Estimates for ideal, clean interfaces

crystal & functional & remark & ideal work of separation (W_sep) [J/m^2] \\
\hline
LaSn₃(111) [Pm3̄m] grown on TaAs₂(101̄) [C2/m] & ML-predicted r2SCAN+rVV10 & - & 1.27 \\
Cmcm TiSi2(001) on P4/mmm BaNb7O9(001) & ML-predicted r2SCAN+rVV10 & - & 1.28 \\
Fm-3m RbBr(100) on R-3c Ga2O3(10-11) & ML-predicted r2SCAN+rVV10 & - & 0.45 \\
Fm-3m Co2MnSi(110) on Im-3m Na(110) & ML-predicted r2SCAN+rVV10 & - & 1.4 \\
CaO(100) [Fm3̄m] grown on Cs₂P₃(111) [Fmmm] & ML-predicted r2SCAN+rVV10 & - & 0.3 \\
La(0001) [P6₃/mmc] grown on RbAu(110) [Pm3̄m] & ML-predicted r2SCAN+rVV10 & this method failed a lab check: work of separation & 1.22 \\
C2/m Ni3Sn4(100) on P63mc ZnO(10-10) & ML-predicted r2SCAN+rVV10 & this method failed a lab check: work of separation & 1.81 \\
Pa(101) [I4/mmm] grown on SrNb₄O₆(001) [P4/mmm] & ML-predicted r2SCAN+rVV10 & - & 2.5 \\